# Output of a DFT surrogate for materials that may not exist (not first-principles results)

InAg3TeO6F4 [P1], (101) slab | ML-r²SCAN+rVV10 | surface energy 0.51 J/m²
Rb2N5 [P2_12_12_1], (101) slab | ML-r²SCAN+rVV10 | surface energy 0.25 J/m²
KH3P2O6 [P-1], (110) slab | ML-r²SCAN+rVV10 | surface energy 0.30 J/m²
La3Al7Ga2Ge2 [P-43m], (331) slab | ML-r²SCAN | surface energy 0.85 J/m²
Rb3Ge4 [P-4], (101) slab | ML-r²SCAN | surface energy 0.24 J/m²
Cu5Ge2Sb4Pd20 [P21/c], (10-2) surface | ML-GGA-PBEsol | surface energy 1.40 J/m²
Pa2AlC2 [Cmcm], (131) slab | ML-r²SCAN | surface energy 1.53 J/m²
BeAuGaSe3 [Cm], (112) slab | ML-r²SCAN+rVV10 | surface energy 0.44 J/m²
TiSi2N4 [P6_3/mmc], (0001) slab | ML-r²SCAN | surface energy 0.05 J/m²
Na4ScAs3Se8 [R-3m], (10-11) slab | ML-r²SCAN | surface energy 0.32 J/m²
Ca3MgS4 [Cmmm], (201) slab | ML-r²SCAN+rVV10 | surface energy 0.58 J/m²
Ag2PdCr2S6 [C2/m], (100) slab | ML-r²SCAN+rVV10 | surface energy 0.56 J/m²
GaAl4As5 [I-4], (101) slab | ML-r²SCAN | surface energy 0.99 J/m²
Mg3Mn4O7 [Amm2], (110) surface | ML-r²SCAN+U | surface energy 1.07 J/m²
Zr2VAl3 [P4/mmm], (001) slab | ML-r²SCAN | surface energy 1.95 J/m²
Hf2AlCu4Ge [Fm-3m], (110) slab | ML-r²SCAN | surface energy 1.65 J/m²